Within ML-r2SCAN, FePd (P4/mmm) is found to have a mean linear thermal expansion at 300 K of 14.0 ppm/K.
Within ML-r2SCAN, quasi-harmonic to first order, Mg5MnBeSe7 (P-3m1) is found to have a mean linear thermal expansion at 300 K by r2SCAN of 16.4 10⁻⁶/K.
intermetallic MnNb3 (Pm-3m, No. 221) was studied in ML-r2SCAN, where its mean linear thermal expansion at 300 K equals 7.9 ppm/K.
Within ML-r2SCAN, quasi-harmonic to first order, Ta6Cu8Zn15 (Fm-3m) is found to have a mean linear thermal expansion at 300 K by r2SCAN of 12.3 10⁻⁶/K.